ML estimates for known or invented materials (not first-principles results).

amorphous Ge12Sb4Se84
functional: ML-r²SCAN with HSE06's shift
remark: a learned potential made the glass; this method failed a lab check
estimated Tauc gap energy E_T: 1.6 eV

AlPd12Bi3 [P4/mmm]
functional: ML-r2SCAN
plasma energy ħω_p: 3.0 eV

YNF2 [Immm]
functional: ML-r²SCANh
remark: without LO-TO splitting
highest optical phonon frequency at Γ: 1788 cm^-1

VTe2/1L-α-In2Se3 (tetrahedral In down)
functional: ML-r²SCAN+rVV10
unrelaxed work of separation W_sep: 0.2 J/m^2

Au3Hf3Sb4 [No. 220]
functional: ML-r²SCAN, quasi-harmonic to first order
mean linear thermal expansion coefficient at 300 K from r2SCAN: 13 10⁻⁶/K

amorphous Al72Hf28 oxide
functional: ML-r2SCAN
remark: a learned potential made the glass
ε(0): 12

CaZrP [P4/nmm], (201) surface
functional: ML-r²SCAN+rVV10
specific surface energy: 1.3 J/m^2

Hf3Y on a-HfO2
functional: ML-r2SCAN
remark: a learned potential made the glass
unrelaxed work of separation: 3.6 J/m^2